compound	method	remark	effective metal work function [eV]
film of SrBe on a-HfO2	ML-r2SCAN	a learned potential made the glass; this method failed a lab check	3.25
film of TiZr on a-ZrO2, with 7 O/nm² at the interface	ML-r2SCAN	a learned potential made the glass; this method failed a lab check	3.61
ScW on amorphous SiO2	ML-r2SCAN	a learned potential made the glass; this method failed a lab check	3.32
crystalline HfWC2 on amorphous HfSiO4	ML-r2SCAN	a learned potential made the glass; this method failed a lab check	4.25
film of Ru3Sr on a-Al2O3, with 4.5 O/nm² at the interface	ML-r2SCAN	a learned potential made the glass; this method failed a lab check	3.46
Ti3Mg on amorphous HfO2	ML-r2SCAN	a learned potential made the glass; this method failed a lab check	3.39
film of IrW on a-ZrO2	ML-r2SCAN	a learned potential made the glass; this method failed a lab check	4.34
film of Ta3Sb on a-ZrO2, with 7 O/nm² at the interface	ML-r2SCAN	a learned potential made the glass; this method failed a lab check	4.11
film of FeCr on a-HfO2	ML-r2SCAN	a learned potential made the glass; this method failed a lab check	4.02
film of crystalline Mo3Ni on a-HfO2, with 4.5 O/nm² at the interface	ML-r2SCAN	a learned potential made the glass; this method failed a lab check	4.43
film of NbBi on a-SiO2	ML-r2SCAN	a learned potential made the glass; this method failed a lab check	4.16
film of MgRu on a-ZrO2	ML-r2SCAN	a learned potential made the glass; this method failed a lab check	3.56